Predictions of a model fitted to DFT for materials that may not exist (not first-principles results):

ML-DFT (r2SCAN) gives Ag2Ca3 in P42/mnm an ωp of 3.32 eV. ML-DFT (r2SCAN) gives Fe4P2Y in P42/mnm an ωp of 2.83 eV. ML-DFT (r2SCAN) gives CuPtZr2 in Pm an ωp of 3.02 eV. ML-DFT (r2SCAN) predicts that FeGa4AlIn2 in P4/mmm has an ωp of 4.78 eV. ML-DFT (r2SCAN) gives BaCaGaMg in F-43m an ωp of 4.01 eV. ML-DFT (r2SCAN) gives LaPdSb in P-4m2 an ωp of 0.69 eV. ML-DFT (r2SCAN) gives Ga2MnPd9 in P4/mmm an ωp of 4.35 eV. ML-DFT (r2SCAN) predicts that FeIn2Ir2NiZr2 in P-4m2 has an ωp of 3.34 eV. ML-DFT (r2SCAN) predicts that Pt3Si2 in Imm2 has an ωp of 4.56 eV. ML-DFT (r2SCAN) predicts that AuMnRh2Te8 in P2/m has an ωp of 2.52 eV. ML-DFT (r2SCAN) predicts that AgOSc3 in Imma has an ωp of 1.66 eV. ML-DFT (r2SCAN) predicts that Al4GeP3 in P-43m has an ωp of 3.05 eV.